Rough figures, taken from calculations and perturbed at random

Crystal  Case  Method  Result
hexagonal GaN  (C(N) + Ga(i)) complex  approximate HSE06  complex binding energy (C(N)[−] + Ga(i)[+] ⇌ (C(N)–Ga(i))[0], > 0 is attractive) 1.48 eV
4H-SiC  (P(C) + H(i)) complex  approximate HSE06  complex binding energy (P(C)[+] + H(i)[+] ⇌ (P(C)–H(i))[2+], > 0 is attractive) -0.51 eV